Surrogate-model predictions.

At the ML-r2SCAN level, YSc$_2$Al$_6$ (P6/mmm) shows a wavelength of the reflectance dip of 525 nm.
At the ML-r2SCAN level, ordered Ba$_{0.5}$Sr$_{0.5}$In$_3$ (P$\bar{6}$m2) shows a wavelength of the reflectance dip of 485 nm.
At the ML-r2SCAN level, ScHfIrGa (F$\bar{4}$3m) shows a wavelength of the reflectance dip of 538 nm.
At the ML-r²SCAN+rVV10 level, La$_6$AsSe$_3$S$_2$ (C2/m) shows a wavelength of the reflectance dip of 579 nm.
According to ML-r2SCAN, TaMnCo$_4$ (F$\bar{4}$3m) has a wavelength of the reflectance dip of 473 nm.
According to ML-r2SCAN, V$_{10}$Fe$_7$CuPt$_2$ (I$\bar{4}$m2) has a wavelength of the reflectance dip of 518 nm.
At the ML-r2SCAN level, Os$_2$Al$_2$Si (Ama2) shows a wavelength of the reflectance dip of 543 nm.
At the ML-r2SCAN level, CaGe (I4$_1$/a) shows a wavelength of the reflectance dip of 551 nm.
At the ML-r2SCAN level, CaLa$_7$ (Fm$\bar{3}$m) shows a wavelength of the reflectance dip of 620 nm.
According to ML-r2SCAN, NbCrAl (Cmcm) has a wavelength of the reflectance dip of 461 nm.
At the ML-r2SCAN level, ThCr2Si2-type ScCo$_2$Si$_2$ shows a wavelength of the reflectance dip of 472 nm.
At the ML-r2SCAN level, CrMnGe$_2$ (P4mm) shows a wavelength of the reflectance dip of 484 nm.